Approximate values from a learned model for known or invented materials (not calculations)

Calculations on LiNiAlF6 (No. 163) with ML-r²SCAN yield a paramagnetic Curie–Weiss temperature of 1 K.